Surrogate-model predictions

4H-silicon carbide (space group P6₃mc), (Cᵢ–Cd_Si) defect complex | estimated HSE06 (remark: shallow levels aren't counted) | E(+/0) - E_VBM: 0.71 eV
wurtzite GaN (space group P63mc), interstitial Cu next to interstitial O | ML-predicted HSE06 | pairing energy for Cuᵢ• + Oᵢ× ⇌ (Cuᵢ–Oᵢ)• (positive means attraction): 0.68 eV